Surrogate-model predictions for possibly hypothetical materials (not calculations).

compound	space group	system	theory	remark	ionization energy [eV]
ZrTaRu2SbTe	No. 115	(211) facet, from the bulk band edges	ML-HSE06	-	4.28
CrIn2MoF9	P-1	(001) surface, from the bulk band edges	ML-r²SCAN+U	-	5.27
AgGeF3	No. 14	(010) facet, from the bulk band edges	ML-HSE06	-	6.85
RbSmZnTe3	No. 63	(011) facet, from the bulk band edges	ML-r²SCAN+rVV10	4f levels left out	5.14
SrAlSb3O7	No. 67	(111) facet, from the bulk band edges	ML-r2SCAN	-	5.55
BaLu2S4	No. 62	(103) facet, from the bulk band edges	ML-r²SCAN+rVV10	-	5.49
Sr2Co2O5	No. 9	(010) facet, from the bulk band edges	ML-HSE06	-	5.97
Ca2ScNbO6	No. 11	(10-1) facet, from the bulk band edges	ML-HSE06	-	6.24